Formula & Symmetry & Method & Remark & Result \\
\hline
CsYGeSe3 & P2_1/m & ML-hybrid DFT (HSE06) & - & estimated band gap 1.54 eV \\
amorphous HfO2–SrO–Al2O3–ZrO2 (74.3 mol% HfO2, 16.8 mol% SrO, 4.7 mol% Al2O3, 4.2 mol% ZrO2) & - & ML-DFT (r2SCAN) & a learned potential made the glass & static dielectric constant ε0 16.9 \\
junction between InAs0.75Sb0.25 and In0.5Ga0.5As0.3125Sb0.6875 (substrate: InP(001)) & - & ML-HSE06 + spin-orbit coupling & this method failed a lab check & VBM of InAs0.75Sb0.25 relative to In0.5Ga0.5As0.3125Sb0.6875 -0.28 eV \\
YZrBr(001) surface & P4/nmm & ML-r2SCAN+rVV10 & - & surface formation energy 0.24 J m⁻² \\
Y4NiZn3 & P4/mmm & ML-DFT (r2SCAN) & - & heat of formation -0.36 eV per atom \\
BaCa3O4 & Pm-3m & ML-hybrid DFT (HSE06) & - & estimated band gap 3.96 eV \\
monolayer HfSe2 on a ZrSiS electrode & - & ML-r2SCAN+rVV10 with HSE06 band edges & this method failed a lab check & n-type Schottky barrier 0.28 eV \\
RbFe2O6 & Pmma & ML-DFT (r2SCAN) & - & heat of formation -1.10 eV per atom \\
Pr3Sb3Zn & Pmm2 & ML-DFT (r2SCAN) & - & modulus of rigidity 36.4 GPa \\
Tc deposited on a-ZrO2 & - & ML-DFT (r2SCAN) & a learned potential made the glass & unrelaxed W_sep 2.80 J m⁻² \\
monolayer MoSe2 on NbC(100) & - & ML-r2SCAN+rVV10 with HSE06 band edges & this method failed a lab check & n-type Schottky barrier 0.30 eV \\
TlTaO2F2 & P2_1/c & ML-DFT (r2SCAN) & - & effective mass of electrons 1.77 m_e \\